# Approximate values from a learned model for materials that may not exist (not first-principles results)

Crystal  Space group  System  Theory  Remark  Result
trigonal CrV$_{2}$Se$_{4}$S$_{2}$  P3m1  -  ML-r²SCAN+rVV10  -  elastic shear modulus 23.7 GPa
TeZnAl2As4  I-4  substitutional chromium impurity at the zinc site  an ML model of the study of a defect (r²SCAN, against HSE06's band edges)  further charges may be stable  defect formation energy (DFE) with E$_{F}$ at the center of the band gap, under defect-favoring growth conditions 0.93 eV
BaNbO$_{3}$(100) grown on Ir$_{2}$Si(001)  -  -  ML-r²SCAN+rVV10  this method failed a lab check  work of separation W$_{sep}$ 2.37 J/m²
a-SiO$_{2}$/a-HfO$_{2}$ (oxide layer: 50% Sr + 50% W)  -  -  ML-DFT-r2SCAN  a learned potential made the glass; this method failed a lab check; the HfO2 is largely crystalline  Vth change -0.662 V
monoclinic Na$_{3}$La$_{2}$PuO$_{6}$  C2/m  -  ML-DFT-r2SCAN  -  electron effective mass m* 10.3 m_e
tetragonal Ba$_{4}$Bi$_{2}$Ge  I$\bar{4}$2d  neutral V$_{Ge}$, Ge-rich limit  ML-r²SCAN+rVV10  -  E$_{f}$ 0.85 eV
amorphous Ti38Hf34Fe28 oxide  -  -  ML-r²SCAN+rVV10  a learned potential made the glass  mass per unit volume 6.37 g/cc
rhombohedral Si$_{6}$Ru$_{7}$Al  R$\bar{3}$  (11$\bar{2}$3) face  ML-DFT-r2SCAN  -  WF 4.75 eV